Formula	Method	Work of separation without relaxation [J m-2]
VS$_2$–single-layer GeS interface	ML-r²SCAN+rVV10	0.3